A fitted model's guesses (not calculations).

formula	theory	remark	formation energy [eV/atom]
Se$_{46}$Si$_{11}$Te$_{43}$ glass	ML-r2SCAN+rVV10	a learned potential made the glass	-0.04
glassy Cu$_{19}$Ni$_{15}$W$_{66}$	ML-r2SCAN	a learned potential made the glass	0.37
glassy Mo$_{85}$Si$_{15}$	ML-r2SCAN	a learned potential made the glass	0.14
S$_{15}$Sb$_{55}$Te$_{30}$ glass	ML-r2SCAN+rVV10	a learned potential made the glass	0.00
Y$_{0.48}$Si$_{0.43}$Zr$_{0.09}$O$_{1.76}$ glass	ML-r2SCAN+rVV10	a learned potential made the glass	-3.48
Al$_{49}$As$_{40}$Te$_{11}$ glass	ML-r2SCAN+rVV10	a learned potential made the glass	-0.41
HfAlZrO$_x$N$_y$ glass (Hf:Al:Zr = 71:17:12, O:N = 79:21)	ML-r2SCAN+rVV10	a learned potential made the glass	-3.19
SiMgO$_x$N$_y$ glass (Si:Mg = 91:9, O:N = 84:16)	ML-r2SCAN+rVV10	a learned potential made the glass	-2.59